A fitted model's guesses for real and hypothetical materials:

Calculations on the CdTe/GaSb$_{0.4375}$As$_{0.5625}$ heterojunction, pseudomorphic on InP(001) with ML-HSE06+SOC (remark: this method failed a lab check) yield an electron barrier from the first layer into the second of -0.22 eV.
With ML-HSE06+SOC, we obtain for the In$_{0.125}$Ga$_{0.875}$As$_{0.125}$Sb$_{0.875}$/In$_{0.1875}$Al$_{0.8125}$As$_{0.1875}$Sb$_{0.8125}$ heterojunction, pseudomorphic on MgS$_{0.3125}$Te$_{0.6875}$(110) (remark: this method failed a lab check) an electron barrier from the first layer into the second of 0.73 eV.
With ML-HSE06+SOC, we obtain for MgS0.1875Se0.8125/GaAs0.125Sb0.875 on InP(001) (remark: this method failed a lab check) an electron barrier from the first layer into the second of -0.21 eV.
Calculations on In0.6875Ga0.3125P/Si0.5Ge0.5 on GaAs(001) with ML-HSE06+SOC (remark: this method failed a lab check) yield an electron barrier from the first layer into the second of -0.19 eV.
With ML-HSE06+SOC, we obtain for the InAs/Zn$_{0.625}$Hg$_{0.375}$Se heterojunction, pseudomorphic on InP(110) (remark: this method failed a lab check) an electron barrier from the first layer into the second of -0.03 eV.
Calculations on the CdSe/InSb$_{0.5625}$P$_{0.4375}$ heterojunction, pseudomorphic on In$_{0.25}$Al$_{0.75}$Sb(001) with ML-HSE06+SOC (remark: this method failed a lab check) yield an electron barrier from the first layer into the second of 0.14 eV.
Calculations on the Sn$_{0.03125}$Ge$_{0.96875}$/Zn$_{0.3125}$Mg$_{0.6875}$S$_{0.5}$Se$_{0.5}$ heterojunction, pseudomorphic on Ge(001) with ML-HSE06+SOC (remark: this method failed a lab check) yield an electron barrier from the first layer into the second of 0.32 eV.
With ML-HSE06+SOC, we obtain for the Si$_{0.6875}$Ge$_{0.1875}$Sn$_{0.125}$/MgSe heterojunction, pseudomorphic on GaSb(110) (remark: this method failed a lab check) an electron barrier from the first layer into the second of 0.93 eV.
Calculations on the GaSb$_{0.625}$P$_{0.375}$/In$_{0.875}$Ga$_{0.125}$As$_{0.25}$P$_{0.75}$ heterojunction, pseudomorphic on InP(001) with ML-HSE06+SOC (remark: this method failed a lab check) yield an electron barrier from the first layer into the second of -0.49 eV.
Calculations on the Al$_{0.8125}$Ga$_{0.1875}$As$_{0.875}$P$_{0.125}$/GaP$_{0.125}$As$_{0.875}$ heterojunction, pseudomorphic on GaAs(001) with ML-HSE06+SOC (remark: this method failed a lab check) yield an electron barrier from the first layer into the second of -0.07 eV.
With ML-HSE06+SOC, we obtain for the InP$_{0.875}$As$_{0.125}$/In$_{0.1875}$Al$_{0.8125}$As$_{0.6875}$Sb$_{0.3125}$ heterojunction, pseudomorphic on In$_{0.125}$Al$_{0.875}$Sb(001) (remark: this method failed a lab check) an electron barrier from the first layer into the second of 0.66 eV.
With ML-HSE06+SOC, we obtain for the Ga$_{0.3125}$In$_{0.6875}$As/CdSe heterojunction, pseudomorphic on InP(110) (remark: this method failed a lab check) an electron barrier from the first layer into the second of 0.09 eV.
Calculations on the In$_{0.5}$Al$_{0.25}$Ga$_{0.25}$P/In$_{0.25}$Ga$_{0.75}$As$_{0.6875}$P$_{0.3125}$ heterojunction, pseudomorphic on GaAs(001) with ML-HSE06+SOC (remark: this method failed a lab check) yield an electron barrier from the first layer into the second of -0.35 eV.
Calculations on the In$_{0.5}$Al$_{0.5}$As$_{0.5}$Sb$_{0.5}$/In$_{0.3125}$Al$_{0.6875}$As$_{0.75}$Sb$_{0.25}$ heterojunction, pseudomorphic on GaAs(110) with ML-HSE06+SOC (remark: this method failed a lab check) yield an electron barrier from the first layer into the second of 0.15 eV.
With ML-HSE06+SOC, we obtain for the InP/MgTe$_{0.125}$S$_{0.875}$ heterojunction, pseudomorphic on Ge(001) (remark: this method failed a lab check) an electron barrier from the first layer into the second of 0.76 eV.
With ML-HSE06+SOC, we obtain for the InP$_{0.0625}$As$_{0.9375}$/GaP$_{0.1875}$As$_{0.8125}$ heterojunction, pseudomorphic on GaAs(001) (remark: this method failed a lab check) an electron barrier from the first layer into the second of 0.66 eV.